## ruthenium(IV) sulfide [I4/mcm]
ML-DFT (r2SCAN) results
formation energy E_f calculated with spin–orbit coupling (SOC): -0.48 eV per atom

## Au2MgV [P4/mmm]
ML-DFT (r2SCAN) results
formation energy E_f calculated with spin–orbit coupling (SOC): -0.40 eV per atom

## ScNb2P2 [P4/mbm]
ML-DFT (r2SCAN) results
formation energy E_f calculated with spin–orbit coupling (SOC): -1.06 eV per atom

## GaI4Mg5 [P4/mmm]
ML-DFT (r2SCAN) results
formation energy E_f calculated with spin–orbit coupling (SOC): -0.61 eV per atom